Compound, Space group, System, Method, Remark, Result
amorphous Nb92Ge5Y3 oxide, -, -, ML-r2SCAN with HSE06's shift, a learned potential made the glass; this method failed a lab check, estimated Tauc gap 4.2 eV
triclinic Ca2 Cd3 Na2 S8 Sn1, #2, -, an ML model of an optimally tuned hybrid with spin-orbit coupling, -, estimated band gap 3.3 eV
orthorhombic Cr3 Mo3 Rh2 V8, #20, -, ML-r²SCAN, -, plasma frequency 3.6 eV
RbDyS2(10-11) (R-3m) covered by GdNbO4(010) (C2/c), -, -, ML-r2SCAN+rVV10 with HSE06 band edges, 4f levels left out, valence offset (film less substrate) -2.5 eV
monoclinic F11 Ir1 Na1 Zr2, #12, -, ML-HSE, -, electronic permittivity 2.3
glassy aluminum indium tin zinc oxide (Al0.32In0.24Sn0.24Zn0.2O1.52), -, -, ML-r²SCAN, a learned potential made the glass, static dielectric constant 13
orthorhombic Cu5 Ge1 O4, #58, -, ML-HSE, -, estimated band gap 1.6 eV
cubic In1 Nb1 Ni1, #216, -, ML-r²SCAN, -, formation energy -0.2 eV/atom
Re3Ca on amorphous HfO2, -, -, ML-r²SCAN, a learned potential made the glass, unrelaxed work of separation 2.7 J/m²
monoclinic La3 Ni1 Pd1, #8, -, ML-r²SCAN, -, plasma frequency 2.1 eV
BaCaPdSi3, Fmmm, -, ML-r²SCAN, -, plasma frequency 2.9 eV
monoclinic C3 O11 Tl4 U1, #15, "(100)-oriented surface, from the bulk band edges", ML-HSE, -, ionization energy 6.6 eV
Li5AgO4, C2/m, -, ML-r2SCAN+U and HSE06, -, electronic permittivity 3.7
C(100) (Fd-3m) with an AgCl(110) (Fm-3m) overlayer, -, -, ML-r2SCAN+rVV10, this method failed a lab check, work of separation 1.4 J/m²
Y4GeTe2Se, P2/m, -, ML-HSE, -, estimated band gap 0.0 eV
cubic Au2 Hf1, #227, (100)-oriented surface, ML-r²SCAN, -, surface energy 1.4 J/m2
triclinic Fe9 Sb2 Sn1 Ti6, #1, (01-1)-oriented surface, ML-RPBE, -, adsorption energy of H by RPBE -0.9 eV
CuAl2(101) (I4/mcm) on KTaO3(110) (Pm-3m), -, -, ML-r2SCAN+rVV10 with HSE06 band edges, this method failed a lab check, electron barrier -0.3 eV
amorphous Si35P27Zr24B14, -, -, ML-r²SCAN, a learned potential made the glass; the modulus is about 15% above a fully relaxed glass's, Young's modulus 113 GPa
MoO2(10-1) (P21/c) on CuInTe2(110) (I-42d), -, -, ML-r2SCAN+rVV10 with HSE06 band edges, this method failed a lab check, electron barrier 0.5 eV
trigonal C1 La1 O6 Sb1, #149, "(2-1-12)-oriented surface, from the bulk band edges", ML-HSE, -, ionization energy 8.3 eV
glassy La/B-doped Sc2O3 (7 cation % La and 3 cation % B), -, -, ML-r2SCAN+rVV10, a learned potential made the glass, formation energy -3.7 eV/atom
orthorhombic Ge1 Sb2 Sr5, #62, -, ML-r2SCAN+rVV10, -, hole mass 1.0 m_e
RhAuBi6, R-3, (0001) surface, ML-r²SCAN, -, surface energy 0.3 J/m2